Estimated by a model fitted to DFT

When a defect pair of Si-site P and Si-site Y in beta-trisilicon tetranitride is calculated with surrogate HSE06 (remark: shallow levels aren't counted), the trap level E_t − E_v (1+/0) is 0.42 eV.
We ran surrogate HSE06 on a defect pair of substitutional Pt and substitutional Te in alpha-germanium (remark: shallow levels aren't counted) and found that its trap level E_t − E_v (1+/0) is 0.21 eV.
When a defect pair of Al-site P and the F interstitial in alpha-aluminum(III) oxide is calculated with ML-estimated HSE06 (remark: shallow levels aren't counted), the trap level E_t − E_v (3-/5-) is 7.7 eV.
We ran estimated HSE06 on a defect pair of Si-site Al and the Ni interstitial in 3C-carborundum in F-43m (remark: shallow levels aren't counted) and found that its trap level E_t − E_v (0/1-) is 1.59 eV.
When a defect pair of a N vacancy and the Mn interstitial in alpha-gallium mononitride is calculated with ML-predicted HSE06 (remark: shallow levels aren't counted), the trap level E_t − E_v (1+/0) is 2.48 eV.
When Ge on La's site next to K on La's site in hexagonal La2O3 in P-3m1 is calculated with ML-HSE06 (remark: shallow levels aren't counted), the trap level E_t − E_v (2+/1+) is 0.27 eV.
When a defect pair of the C interstitial and the Li interstitial in wurtzite aluminium nitride is calculated with ML-HSE06 (remark: shallow levels aren't counted), the trap level E_t − E_v (0/1-) is 3.18 eV.
We ran ML-estimated HSE06 on a defect pair of Hf-site Ge and the Fe interstitial in ordered Hf0.5Zr0.5O2 in Pc (chemically ordered alloy) (remark: shallow levels aren't counted) and found that its trap level E_t − E_v (1+/0) is 3.6 eV.